Hf4Mn2Nb15Al5Fe6 (P1); ML-r²SCAN; bandwidth of hyperbolic dispersion 0.000 eV
Sc5Rh4Ni (P4/mmm); ML-r²SCAN; bandwidth of hyperbolic dispersion 0.000 eV
La4Zr4AgSn2 (P2/m); ML-r²SCAN; bandwidth of hyperbolic dispersion 0.000 eV
LaHg2Sb5As2Pd (Pbcm); ML-r²SCAN; bandwidth of hyperbolic dispersion 0.001 eV
Co2SnPtAu2 (P63/mmc); ML-r²SCAN; bandwidth of hyperbolic dispersion 0.000 eV
Y2Ir3FeGa4 (P-4m2); ML-r²SCAN; bandwidth of hyperbolic dispersion 0.000 eV
La4TiGe2W3 (P42/mmc); ML-r²SCAN; bandwidth of hyperbolic dispersion 0.000 eV
TiN (titanium mononitride) (P63/mmc); ML-r²SCAN; bandwidth of hyperbolic dispersion 0.000 eV
Rh2ZrHf (Cmcm); ML-r²SCAN; bandwidth of hyperbolic dispersion 0.000 eV
Ti3Bi2Al (P63/mmc); ML-r²SCAN; bandwidth of hyperbolic dispersion 0.000 eV
Sr2MgAg (P4/mmm); ML-r²SCAN; bandwidth of hyperbolic dispersion 0.000 eV
Dy6Zr2P7Se3 (P4mm); ML-r²SCAN; bandwidth of hyperbolic dispersion 0.372 eV
Be34MoRh3 (Ama2); ML-r²SCAN; bandwidth of hyperbolic dispersion 0.000 eV
Ca2V3Sn9Ir (P4/mmm); ML-r²SCAN; bandwidth of hyperbolic dispersion 0.000 eV
Li3Ir5As2 (P4/mbm); ML-r²SCAN; bandwidth of hyperbolic dispersion 0.000 eV
Sc4FeI3Cl2 (C2/m); ML-r²SCAN; bandwidth of hyperbolic dispersion 0.206 eV